Task: estimate the ML-r2SCAN meta-GGA result for the c-BN(110)/scandium diboride interface.
Answer: interfacial energy σ 3.61 J/m2

Task: estimate the ML-r2SCAN meta-GGA result for amorphous Zn61As21Si18 oxide (remark: a learned potential made the glass).
Answer: static relative permittivity ε_r 9.9

Q: What does ML-r2SCAN+rVV10 with HSE06 band edges give for niobium nitride (100)/single-layer hafnium disulfide (remark: this method failed a lab check)?
A: The Φ_Bn is 0.25 eV.

Q: What does ML-r2SCAN meta-GGA give for La3Bi3SbAsO6 (space group P21)?
A: The static dielectric constant κ is 33.2.

Q: What does ML-r2SCAN+rVV10 with HSE06 band edges give for Pm-3m YZn(110) on R3m InGaZnO4(11-20) (remark: this method failed a lab check)?
A: The Φ_Bn is -0.19 eV.

Task: estimate the ML-r2SCAN with HSE06 band edges result for the silicon(110)/pentatungsten trisilicide interface (remark: this method failed a lab check).
Answer: Φ_Bn 0.54 eV

Task: estimate the ML-r2SCAN+rVV10 with HSE06 band edges result for Pnma BeAl2O4(010) on Pmc21 AlGaN2(100) [wurtzite (11-20)], fit 2.
Answer: valence band offset E_v(film) − E_v(substrate) -2.02 eV

Q: What does ML-HSE06 hybrid DFT give for Sr2Ga2GeO7(101) surface (space group P-42_1m) (from the bulk band edges)?
A: The ionization potential (IP) is 7.20 eV.

Q: What does ML-r2SCAN+rVV10 give for SnTi3S6(10-1) surface (space group C2/m)?
A: The E_vac − E_F is 4.84 eV.

Q: What does ML-r2SCAN+rVV10 give for B3AsSe2(01-11) surface (space group P-3m1)?
A: The ionization potential (IP) is 5.27 eV.

Task: estimate the ML-r2SCAN meta-GGA result for amorphous Fe35Y56B9 (remark: a learned potential made the glass).
Answer: energy of formation ΔE_f 0.13 eV/atom

Q: What does ML-r2SCAN meta-GGA give for Zr4AlGa4 (space group C2/m)?
A: The E_f is -0.68 eV/atom.

Q: What does ML-r2SCAN meta-GGA give for SrTiC (space group P4_2/m)?
A: The orientation-averaged linear expansion coefficient α(300 K) is 9.3 ×10⁻⁶ K⁻¹.

Q: What does ML-r2SCAN meta-GGA give for NH4BaPO4 (space group Pna2_1) (remark: without LO-TO splitting)?
A: The top zone-centre optical mode is 3503 cm^-1.

Task: estimate the ML-HSE06 + SOC result for the AlAs1−xPx (x = 0.8125)/In0.6875Al0.0625Ga0.25As0.375P0.625 heterojunction (substrate: GaAs(001)) (remark: this method failed a lab check).
Answer: valence band offset E_v(first layer) − E_v(second layer) -0.64 eV

Q: What does ML-r2SCAN+rVV10 give for Cs2SiSe2S(100) surface (space group C2/m)?
A: The surface formation energy is 0.21 J/m2.